Estimates, from a fitted model

# ML-estimated bulk modulus [GPa]; ML-estimated formation enthalpy [eV/atom]
AlBCl = 36.9, -0.8
CuO4Sc2 = 161, -3.0
SrCr2S4 = 75, -1.3
Sr6Cu9Ag2IrO18 = 93, -1.5
C3Li = 59, 0.05
Ta2Mn2O7 = 163, -2.8
AgIn8LaRh2 = 79, -0.42
Cr0.5Fe0.5Sb2 = 84, -0.07
OTe4V2 = 36.3, -0.68
Zr0.7Ta0.3C0.99 = 251, -1.0
Sr6Sb6Se17 = 34.6, -1.1
Bi6Ge2O16Sr3 = 65, -1.9
CuPb2Se3 = 41.7, -0.39
InAs0.5N0.5 = 85, -0.08
Ba3WNb0.94Ta0.06O8.5 = 87, -3.0
SiGeH12C3 = 8.6, -0.12
K2SrGe2O6 = 57, -2.3
Dy2BiN (P4/nmm) = 84, -1.4
BHIN = 15.5, -0.67
Ba0.92Ni4Sb5.1Sn6.9 = 85, -0.32
Sb7Au3 = 80, -0.06
Cr2GeMo3O10 = 187, -2.1
TbFe0.8Co0.2O3 = 180, -2.8
cobalt(II) telluride (CoTe) = 81, -0.20